Surrogate-model predictions

Crystal	Symmetry	System	Method	Remark	Result
zinc-blende AlAs	-	interstitially diffusing C, q = -1	ML-predicted r2SCAN	-	migration energy 1.01 eV
cubic Y2O3	Ia-3	Mg on the Y sublattice directly beside Ga substituting for Y	estimated HSE06	-	charge-conserving binding energy for Ga_Y(0) + Mg_Y(-1) → Ga_Y–Mg_Y(-1) 0.21 eV
zinc-blende GaSb	-	vacancy on the Ga sublattice and the Na-on-Ga substitution side by side	surrogate HSE06	shallow levels aren't counted	-2/-3 ionization level above the VBM 0.48 eV
4H-SiC	-	N_C-Pd_Si complex	estimated HSE06	-	complex binding energy with E_F at the valence band's top 0.23 eV
Hf0.5Zr0.5O2 in hafnia's polar orthorhombic form, with Hf and Zr in alternate (001) planes	-	Ti_Hf substitution beside Ca substituting for Hf	ML-predicted HSE06	shallow levels aren't counted	location of ε(0/-2) above the valence band edge 1.23 eV
TiO2	P42/mnm	Be hopping via vacancies, rutile, on Ti's site, paired with a vacancy of Ti, charge -6	estimated HSE06	-	diffusion barrier 1.46 eV
rutile SnO2	P42/mnm	Si_Sn-Y_Sn complex	surrogate HSE06	-	stabilization energy of the pair in Si_Sn(0) + Y_Sn(-1) → Si_Sn–Y_Sn(-1) 0.36 eV
monoclinic ZrO2	P21/c	first-neighbour pair formed by N at an interstitial site and the V_O defect	surrogate HSE06	shallow levels aren't counted	transition level below conduction band (+1/0) 2.27 eV
diamond cubic Si	-	interstitial Be next to interstitial Mn	ML-predicted HSE06	-	stabilization energy of the pair in Be_i(0) + Mn_i(+1) → Be_i–Mn_i(+1) 1.17 eV
wurtzite GaN	-	Al on Ga's site next to Hf on Ga's site	surrogate HSE06	-	complex binding energy for total charge +1 0.02 eV
BN	P63/mmc	migration of interstitial cobalt, hexagonal, charge 0	ML-predicted r2SCAN	-	long-range migration barrier 0.17 eV
diamond	-	As at a C site paired with an extra, interstitial Cr atom	ML-estimated HSE06	shallow levels aren't counted	depth of the +2/+1 level below the CBM 3.11 eV
InGaZnO4	P2/m	Al_In-K_In pair, an ordered alloy	ML-HSE06	-	E_B (neutral) 0.67 eV
rhombohedral perovskite LaAlO3	-	1NN complex of the N_O substitutional defect with S at a site normally held by O	estimated HSE06	shallow levels aren't counted	location of ε(+1/-1) above the valence band edge 2.24 eV
SiO2	P3221	Cu interstitial in the +2 charge state, α-quartz	ML-predicted r2SCAN	-	long-range migration barrier 0.15 eV
alpha-Ge	-	Si_Ge-Cl_i pair	ML-HSE06	shallow levels aren't counted	+1/0 thermodynamic level (from VBM) 0.7 eV